{"formula": "Pd(001) on N-ended Ta2N(11−21) (ε-Fe2N structure)", "xc": "ML-r²SCAN+rVV10", "remark": "this method failed a lab check", "interface separation energy [J m⁻²]": 3.17}
{"formula": "Ni(001) on Ta-ended Ta2B(001) (CuAl2 structure)", "xc": "ML-r²SCAN+rVV10", "remark": "this method failed a lab check", "interface separation energy [J m⁻²]": 5.60}
{"formula": "Bi (0001)/C-ended antiperovskite-structured Ti3AlC (001) interface", "xc": "ML-r²SCAN+rVV10", "remark": "this method failed a lab check", "interface separation energy [J m⁻²]": 1.12}
{"formula": "NiAl(110) on Mo2N(001) (anti-anatase structure)", "xc": "ML-r²SCAN+rVV10", "remark": "this method failed a lab check", "interface separation energy [J m⁻²]": 3.04}
{"formula": "Y (0001)/ZrO2 (210) (polar orthorhombic hafnia type) interface", "xc": "ML-r²SCAN+rVV10", "remark": "this method failed a lab check", "interface separation energy [J m⁻²]": 2.11}
{"formula": "Pb (111)/lithium metasilicate-structured Li2SiO3 (100) interface", "xc": "ML-r²SCAN+rVV10", "remark": "this method failed a lab check", "interface separation energy [J m⁻²]": 0.30}
{"formula": "Pd (001)/Al-ended 312 MAX-structured Ti3AlC2 (0001) interface", "xc": "ML-r²SCAN+rVV10", "remark": "this method failed a lab check", "interface separation energy [J m⁻²]": 4.82}
{"formula": "Ru (0001)/B-ended CuAl2-structured Ta2B (001) interface", "xc": "ML-r²SCAN+rVV10", "remark": "this method failed a lab check", "interface separation energy [J m⁻²]": 5.46}